Approximate values from a learned model for possibly hypothetical materials:

With ML-r²SCAN and r²SCAN+rVV10, we obtain for monoclinic SMgSe4 [C2/m] a high-frequency dielectric constant of 8.5.